ML estimates for materials that may not exist

When monoclinic MoO9S2 [P21/c, No. 14] is calculated with ML-r2SCAN and r2SCAN+rVV10, the electronic permittivity is 2.87.